Estimated by a model fitted to DFT

{"formula": "fcc Th (111)/fcc Pt (110) interface", "xc": "surrogate r2SCAN+rVV10", "work of separation [J/m²]": 5.6}
{"formula": "WC-type MoP (0001)/orthorhombic BaAu2P4 (111) interface", "xc": "surrogate r2SCAN+rVV10", "remark": "this method failed a lab check: work of separation", "work of separation [J/m²]": 3.09}
{"formula": "cubic SiC2N4 (100)/orthorhombic AlTaO4 (010) interface", "xc": "surrogate r2SCAN+rVV10", "work of separation [J/m²]": 1.23}
{"formula": "tetragonal MoO2 (101)/cubic YPd3 (111) interface", "xc": "surrogate r2SCAN+rVV10", "work of separation [J/m²]": 2.54}